Machine-learning estimates, not calculations

Formula  Functional  Remark  Result
body-centered cubic sodium(110) on top of hexagonal molybdenum phosphide (10-10)  ML-r²SCAN+rVV10  -  interface separation energy 1.71 J/m²
R32 Ni3Se2(10-11) on I-42d AgAlSe2(101)  ML-r²SCAN+rVV10  this method failed a lab check: work of separation  interface separation energy 0.59 J/m²
hexagonal Hf5Ge3(10-10) on top of tetragonal Nb5Se4(100)  ML-r²SCAN+rVV10  -  interface separation energy 1.57 J/m²
body-centered cubic tungsten(110) on top of hexagonal Nb3S4(10-10)  ML-r²SCAN+rVV10  -  interface separation energy 2.37 J/m²
Pt(111) on HfN(110) (rock salt structure)  ML-r²SCAN+rVV10  this method has passed no lab check, and failed one on pairs that react  work of interfacial separation per unit area 4.37 J/m²
P42/mnm GeO2(101) on P4bm Ba2TiSi2O8(100)  ML-r²SCAN+rVV10  -  interface separation energy 1.12 J/m²
In(101) on YTaO4(−111) (M′-fergusonite structure)  ML-r²SCAN+rVV10  this method failed a lab check: a work of adhesion's change between two substrates  work of interfacial separation per unit area 0.46 J/m²
orthorhombic Ba3P4(110) on top of cubic SnF3(100)  ML-r²SCAN+rVV10  -  interface separation energy 0.97 J/m²
Cmmm Nb5B6(010) on I4/mmm Rb2CaH4(001)  ML-r²SCAN+rVV10  this method failed a lab check: work of separation  interface separation energy 0.65 J/m²
platinum(111)–ditungsten carbide (111) interface  ML-r²SCAN+rVV10  this method has passed no lab check, and failed one on pairs that react  work of interfacial separation per unit area 4.32 J/m²
Cd(0001) on W-ended W2B(001) (CuAl2 structure)  ML-r²SCAN+rVV10  this method has passed no lab check, and failed one on pairs that react  work of interfacial separation per unit area 2.62 J/m²
cubic germanium telluride (100) on top of hexagonal aluminum nitride (10-10)  ML-r²SCAN+rVV10  -  interface separation energy 1.15 J/m²